Neural-network predictions (not calculations)

TaTi2FeSn2Pd6 (space group Pmmn)
functional: ML-r2SCAN
bulk modulus: 164 GPa

cubic ordered Al0.875Ga0.125Sb (space group F-43m)
functional: ML-r²SCAN+rVV10
bulk modulus: 57 GPa

trigonal Sr3P2S8 (space group P-3m1)
functional: ML-r2SCAN
bulk modulus: 37.5 GPa

cubic Fe2YAu (space group Fm-3m)
functional: ML-r2SCAN
bulk modulus: 106 GPa

rhombohedral Zn12Mo5Pd8N20 (space group R-3m)
functional: ML-r2SCAN
bulk modulus: 198 GPa

BaSr2MgZrSe5S (space group Cmcm)
functional: ML-r²SCAN+rVV10
bulk modulus: 54 GPa

orthorhombic LaFe2Sn3 (space group Cmmm)
functional: ML-r2SCAN
bulk modulus: 76 GPa

rhombohedral Ni2CuGaGe2 (space group R3m)
functional: ML-PBEsol
bulk modulus: 137 GPa

tetragonal VMoPd6 (space group P4/mmm)
functional: ML-r2SCAN
bulk modulus: 198 GPa

triclinic C5H4O3Cu2S2 (space group P-1)
functional: ML-r²SCAN+rVV10
bulk modulus: 21.2 GPa

orthorhombic CsCa4Se2 (space group Cmmm)
functional: ML-r2SCAN
bulk modulus: 16.4 GPa

monoclinic InAl2N3 (space group Cc)
functional: ML-r2SCAN
bulk modulus: 183 GPa

hexagonal KGa2Mo6N9 (space group P-6m2)
functional: ML-r2SCAN
bulk modulus: 234 GPa

cubic CeZrC (space group F-43m)
functional: ML-r2SCAN
bulk modulus: 91 GPa

hexagonal Ga15Ge (space group P-6m2)
functional: ML-r2SCAN
bulk modulus: 61 GPa

trigonal La8Ho4MgSc2Ag10 (space group P-3m1)
functional: ML-r2SCAN
bulk modulus: 53 GPa

monoclinic Co8V7TcO32 (space group Cm)
functional: ML-r²SCAN+U+rVV10
bulk modulus: 131 GPa

BaMgPd2 (space group Pmmn)
functional: ML-r2SCAN
bulk modulus: 41.9 GPa

Ni5AlN (space group P4/mmm)
functional: ML-LDA
bulk modulus: 240 GPa

C4H8ClN3O (space group P21/c)
functional: ML-r²SCAN+rVV10
bulk modulus: 16.2 GPa

rhombohedral NaRhS2 (space group R-3m)
functional: ML-r2SCAN
bulk modulus: 72 GPa

rhombohedral Ca10Er4Zr5Tl5P6S10 (space group R-3m)
functional: ML-r2SCAN
bulk modulus: 71 GPa

Mg2CrSbO6 (space group P21/c)
functional: ML-r²SCAN+U
bulk modulus: 187 GPa

cubic Ca2ScClO6 (space group Fm-3m)
functional: ML-r2SCAN
bulk modulus: 146 GPa

Ca3SbAs (space group P21/c)
functional: ML-r²SCAN+rVV10
bulk modulus: 40.5 GPa

orthorhombic YPd2Zn (space group Imm2)
functional: ML-r2SCAN
bulk modulus: 113 GPa

monoclinic Si(TeO3)2 (space group P21/c)
functional: ML-r²SCAN+rVV10
bulk modulus: 48.5 GPa

Cs2EuCl4 (space group I-42d)
functional: ML-r2SCAN
bulk modulus: 20.0 GPa

orthorhombic Hg2CdS3 (space group Cmc21)
functional: ML-r²SCAN+rVV10
bulk modulus: 62 GPa

tetragonal K2FeHfO4 (space group I-4)
functional: ML-r²SCAN+U
bulk modulus: 60 GPa

monoclinic CsPdAs (space group P21/c)
functional: ML-r2SCAN
bulk modulus: 26.5 GPa

triclinic Sr12Fe10O27 (space group P1)
functional: ML-r²SCAN+U
bulk modulus: 112 GPa